ML estimates for materials that may not exist (not simulated directly)

When Ba0.72Hf0.28O0.349N0.621 glass is calculated with ML-r²SCAN+rVV10 (remark: a learned potential made the glass), the formation energy is -1.90 eV/atom.
When PtGe2 on c-BN(001) is calculated with ML-DFT-r2SCAN, the interface energy is 4.56 J/m².
When non-crystalline Fe69Ti7B24 (at.%) is calculated with ML-DFT-r2SCAN (remark: a learned potential made the glass), the density is 7.01 g/cm³.
We ran ML-DFT-r2SCAN on a film of NiAs on BAs (001) and found that its interface energy is 0.92 J/m².
When W on Cd's site in Cu2CdSnTe4 [I-42m] is calculated with ML-r²SCAN+rVV10 with HSE06 band edges (remark: further charges may be stable), the transition level above valence band (+1/0) is 0.43 eV.
We ran ML-DFT-r2SCAN on trigonal yttrium silicide (Y5Si2) [P3m1] and found that its plasma frequency is 1.27 eV.
When the dilute limit of S doping in hexagonal hafnium metal [P6_3/mmc] is calculated with ML-DFT-r2SCAN, the heat of solution from its element is -0.46 eV.
We ran ML-r²SCAN+rVV10 on monoclinic rubidium bismuth plutonium sulfide (Rb3Bi2PuS6) [C2/m] and found that its formation energy is -1.30 eV per atom.
When tetragonal CuHgZnAlTe4 [I-4] is calculated with ML-DFT-HSE06, the estimated band gap is 1.49 eV.
We ran ML-DFT-r2SCAN on cubic SnBi intermetallic [Im-3m] and found that its bulk modulus is 51.6 GPa.
We ran ML-DFT-HSE06 on an oxygen-on-fluorine antisite (OF) in hexagonal CaZn(CO3)F2 [P6_3/m] (remark: further charges may be stable) and found that its transition level above valence band (+1/0) is 0.75 eV.
We ran ML-DFT-r2SCAN on a film of ZrIr3 on CdSe (000-1) and found that its interface energy is 0.60 J/m².
When a film of TiPt8 on O-terminated diamond (100) is calculated with ML-DFT-r2SCAN, the interface energy is -1.18 J/m².
We ran ML-DFT-PBEsol on the tetragonal AsBS2(1 0 2) surface [I-42d] and found that its surface energy is 0.21 J/m².
We ran ML-r²SCAN+rVV10 on Al0.62B0.38O0.659N0.561 glass (remark: a learned potential made the glass) and found that its Young's modulus is 159 GPa.
When trigonal copper gold indium antimonide (CuAuInSb) [P3m1] is calculated with ML-DFT-r2SCAN, the bulk modulus is 84 GPa.
We ran ML-DFT-r2SCAN on Nb20Ga4Cu3 [P4/nmm] and found that its formation energy is -0.10 eV per atom.
We ran ML-DFT-r2SCAN on monoclinic vanadium(V) sulfide [C2/c] and found that its electronic permittivity is 17.4.
When interstitial hydrogen (H(i)) in rhombohedral carborundum [R3m] is calculated with ML-r²SCAN with HSE06 band edges (remark: further charges may be stable), the transition level above valence band (+1/0) is 2.14 eV.
When amorphous As36Ge11Si11S38Se4 is calculated with ML-r²SCAN+D3 (remark: a learned potential made the glass), the formation energy is -0.20 eV/atom.
We ran ML-HSE06+SOC on Cd0.25Mg0.75S0.875Se0.125/Si0.90625Ge0.09375 on Si(001) (remark: this method failed a lab check) and found that its hole barrier from the first layer into the second is -1.71 eV.
When (Ta2O5)0.423(La2O3)0.203(TiO2)0.374 glass is calculated with ML-DFT-r2SCAN (remark: a learned potential made the glass), the static dielectric constant is 22.0.
We ran ML-DFT-r2SCAN on the HfSiO4/Nb3Sr interface (remark: a learned potential made the glass) and found that its unrelaxed work of separation is 2.12 J/m².
We ran ML-DFT-r2SCAN on trigonal chromium indium iron fluoride (CrInFeF6) [P312] and found that its static dielectric constant is 12.0.
When tetragonal chromium iron germanide (CrFe14Ge) [P4/mmm] is calculated with ML-DFT-r2SCAN, the plasma frequency is 3.70 eV.
We ran ML-DFT-r2SCAN on Ti3S [Pm-3n] and found that its resistivity at 300 K is 83 μΩ cm.
We ran ML-r²SCAN+rVV10 on Au (001) on a V-terminated V2AlC (0001) substrate (remark: this method failed a lab check) and found that its work of separation is 4.33 J/m².
We ran ML-DFT-r2SCAN on Cs5K3BaTi5Si3O21 [P-1] and found that its formation energy is -2.90 eV per atom.
When the rhombohedral RbHgTeAsP2(11-20) surface [R3] (from the bulk band edges) is calculated with ML-DFT-r2SCAN, the ionization potential is 4.57 eV.
We ran ML-DFT-r2SCAN on orthorhombic TiNi6Al5 intermetallic [Immm] and found that its estimated band gap is 0.00 eV.
We ran ML-DFT-r2SCAN on the (110) surface of La12ZrSc3Ti8 [F-43m] and found that its work function is 2.98 eV.
When a neutral nitrogen vacancy (VN) in tetragonal hafnium niobium nitride (Hf11Nb5N16) [I4mm] (N-rich) is calculated with ML-DFT-r2SCAN, the formation energy is 0.95 eV.